Estimated by a model fitted to DFT

ML-predicted HSE06 run on α-quartz SiO2, Y at a site normally held by Si as a nearest neighbour of an interstitial O atom (remark: shallow levels aren't counted) finished: ε(+1/0) referenced to the valence band edge = 1.38 eV
estimated HSE06 run on monoclinic HfO2, Na_Hf-Si_Hf pair (remark: shallow levels aren't counted) finished: -3/-4 level relative to the VBM = 5.53 eV
surrogate HSE06 run on hexagonal La2O3 (space group P-3m1), complex of a Ga_O substitution and a Re_La substitution (remark: shallow levels aren't counted) finished: position of the +1/0 level above the VBM = 3.34 eV
ML-predicted HSE06 run on α-Al2O3, complex of a phosphorus atom occupying an aluminum site and substitutional zirconium on the aluminum sublattice (remark: shallow levels aren't counted) finished: location of ε(-2/-3) above the valence band edge = 6.74 eV
surrogate HSE06 run on diamond cubic Si (space group Fd-3m), Li replacing a Si atom paired with a Pd atom occupying a Si site (remark: shallow levels aren't counted) finished: transition level above valence band (0/-1) = 0.57 eV
ML-HSE06 run on HfZrO4 (space group Pc), La on Zr's site next to Li on Zr's site, an ordered alloy (remark: shallow levels aren't counted) finished: (0/-1) level measured from the valence band maximum = 1.1 eV
surrogate HSE06 run on 4H-SiC, nearest-neighbour pair of Ga substituting for C and the Cr_i defect (remark: shallow levels aren't counted) finished: transition level above valence band (+1/0) = 1.78 eV
surrogate HSE06 run on m-ZrO2, N_O-Co_i pair (remark: shallow levels aren't counted) finished: transition level for 0/-1 relative to the VBM = 4.27 eV
surrogate HSE06 run on BN (space group F-43m), Ga on B's site next to Li on B's site (remark: shallow levels aren't counted) finished: E(-1/-2) − E_VBM = 2.02 eV